TiPd<sub>5</sub>Hg<sub>2</sub> (space group I4/mmm, #139); ML-r2SCAN meta-GGA; plasma energy ħω_p: 3.15 eV
interface between Ir and In<sub>2</sub>AsP(001); ML-r2SCAN meta-GGA; specific interfacial energy: 0.75 J m-2
body-centered cubic titanium, dilute limit of Pd doping; ML-r2SCAN meta-GGA; heat of solution ΔH<sub>sol</sub> from the pure element: -1.23 eV
ScAl(BO<sub>3</sub>)<sub>2</sub> (space group R-3, #148), (10-17) face, from the bulk band edges; ML-HSE06 hybrid DFT; E<sub>vac</sub> − E<sub>VBM</sub>: 8.90 eV